W4Mn3Cu (space group P4/mmm) was studied in ML-r2SCAN, where its estimated band gap equals 0.00 eV. A neutral vacancy on the Sn sublattice (V(Sn)) in orthorhombic SnNiLa₃ (space group Pnma, #62) (tin-rich environment) was studied in ML-r²SCAN+rVV10, where its formation energy equals 3.18 eV.